Estimates for ideal, clean interfaces

With ML-r2SCAN+rVV10, we obtain for the ZrSi (001)/RuAl (110) interface a work per unit area to separate the interface into two free surfaces of 3.75 J/m².
Calculations on the Al (110)/Ca3WO6 (10-1) interface with ML-r2SCAN+rVV10 (remark: this method failed a lab check: work of separation) yield a work per unit area to separate the interface into two free surfaces of 1.62 J/m².
Calculations on the ScRh3 (100)/VH2 (111) interface with ML-r2SCAN+rVV10 yield a work per unit area to separate the interface into two free surfaces of 3.7 J/m².
Calculations on the Nb3B4 (001)/Ba2PbO4 (110) interface with ML-r2SCAN+rVV10 (remark: this method failed a lab check: work of separation) yield a work per unit area to separate the interface into two free surfaces of 3.99 J/m².
Calculations on the InBi (001)/cubic C (100) interface with ML-r2SCAN+rVV10 (remark: this method failed a lab check: work of separation) yield a work per unit area to separate the interface into two free surfaces of 1.19 J/m².
With ML-r2SCAN+rVV10, we obtain for the Ti3Se4 (10-10)/t-HfO2 (100) interface (remark: this method failed a lab check: work of separation) a work per unit area to separate the interface into two free surfaces of 1.7 J/m².
With ML-r2SCAN+rVV10, we obtain for the TiTc (111)/Nb3Sn (100) interface a work per unit area to separate the interface into two free surfaces of 5.02 J/m².
Calculations on Fd-3m LaRu2(100) on P63/mmc Zr(0001) with ML-r2SCAN+rVV10 yield a work per unit area to separate the interface into two free surfaces of 4.14 J/m².
With ML-r2SCAN+rVV10, we obtain for the SrNb4O6 (001)/CoPt (001) interface a work per unit area to separate the interface into two free surfaces of 1.76 J/m².
Calculations on the BaAg2 (011)/HoHg (100) interface with ML-r2SCAN+rVV10 yield a work per unit area to separate the interface into two free surfaces of 1.56 J/m².
Calculations on the Ni3Sn4 (001)/LiAlSi (110) interface with ML-r2SCAN+rVV10 (remark: this method failed a lab check: work of separation) yield a work per unit area to separate the interface into two free surfaces of 1.69 J/m².
With ML-r2SCAN+rVV10, we obtain for the HfRu (110)/ZnO (11-20) interface (remark: this method failed a lab check: work of separation) a work per unit area to separate the interface into two free surfaces of 2.82 J/m².